Machine-learning estimates, not calculations

## P6/mmm SrAg5(10-10) on P63/mmc C(0001)
ML-r²SCAN+rVV10 results
separation work: 0.63 J/m^2

## Lu(101̄1)/LaVO₄(010) interface
ML-r²SCAN+rVV10 results
remark: this method failed a lab check: work of separation
separation work: 2.56 J/m^2

## β-MoTe₂(001)/InSiTe₃(0001) interface
ML-r²SCAN+rVV10 results
remark: this method failed a lab check: work of separation
separation work: 0.31 J/m^2

## Ac(111)/YTaO₄(010) interface
ML-r²SCAN+rVV10 results
remark: this method failed a lab check: work of separation
separation work: 1.2 J/m^2

## Fm-3m Li2Se(110) on Fddd InOF(101)
ML-r²SCAN+rVV10 results
separation work: 1.25 J/m^2

## PrMg₂(100)/V₃B₄(110) interface
ML-r²SCAN+rVV10 results
separation work: 3.08 J/m^2

## Cu₃Al(100)/NbAs(103) interface
ML-r²SCAN+rVV10 results
separation work: 2.1 J/m^2

## ScGe₂(010)/LiTl(110) interface
ML-r²SCAN+rVV10 results
separation work: 1.38 J/m^2

## Cu(100)/HfH₂(101) interface
ML-r²SCAN+rVV10 results
separation work: 2.59 J/m^2

## Fd-3m LaPt2(100) on Fm-3m PtIn2(111)
ML-r²SCAN+rVV10 results
separation work: 2.02 J/m^2

## HoTl(110)/Cu₂GeS₃(010) interface
ML-r²SCAN+rVV10 results
remark: this method failed a lab check: work of separation
separation work: 2.09 J/m^2

## PtAl(110)/ZrNi₃(101̄1) interface
ML-r²SCAN+rVV10 results
separation work: 3.74 J/m^2

## CoSi₂(111)/YB₂(101̄1) interface
ML-r²SCAN+rVV10 results
separation work: 2.61 J/m^2

## SrHg(110)/NdN(100) interface
ML-r²SCAN+rVV10 results
remark: this method failed a lab check: work of separation
separation work: 0.93 J/m^2

## Ti₅Se₄(100)/ZrRh₃(100) interface
ML-r²SCAN+rVV10 results
separation work: 2.64 J/m^2

## Mn₅Ge₃(101̄0)/GaF₃(011̄2) interface
ML-r²SCAN+rVV10 results
remark: this method failed a lab check: work of separation
separation work: 0.82 J/m^2